Estimates, from a fitted model

For each compound: ML-estimated compression modulus [gigapascals]; ML-estimated Debye temperature θ_D [K]
CsCl3: 8.9, 130
DyNb$_4$TeSe$_{18}$: 29.3, 200
TbAl4In12: 55, 190
Cr2Os2O7: 225, 530
SnTe$_3$ (P2$_1$/m): 26.3, 150
TiSiO: 182, 710
Pb$_2$TlF$_5$: 29.2, 160
Mg$_{0.1}$Be$_{0.9}$S: 97, 620
Mn1.82Cr0.18Co3Ge3: 142, 380
Sb4H4NClO6: 29.9, 240
Al$_{2.1}$B$_{0.9}$Ca$_2$Y (P6$_3$/mmc): 56, 390
LiPrS$_2$: 53, 310
In$_3$AgS$_5$: 64, 220
CuCo$_2$S$_3$: 103, 350
Zn$_{12}$Pd$_7$: 128, 320
Cr$_2$Yb$_2$C$_3$: 148, 370
TmP0.94As0.06O4: 157, 500
Fe$_3$P$_{0.66}$S$_{0.34}$: 155, 380
BrTeZr: 29.3, 180
CaMnH$_9$: 35.7, 530
Ca1.6Mg0.987Fe0.01Mn0.002C2O5.401: 90, 510
Hf$_{0.1}$Zr$_{0.9}$Zn$_2$: 110, 330
EuAl3Pt2: 120, 280
NaYbC$_2$N$_4$: 64, 350
NiPd3 (I4/mmm): 187, 310
Sc1.8Cr0.2Si2O7: 179, 710
AlCu$_2$C: 143, 430
RbS$_3$ (I4/mcm): 13.4, 180
La$_{1.85}$Bi$_{0.15}$Ir$_2$O$_7$: 177, 370
ZrSnSe: 103, 340
GaS$_{0.75}$Zn$_{0.25}$: 67, 330
Li$_5$LaO$_4$: 87, 600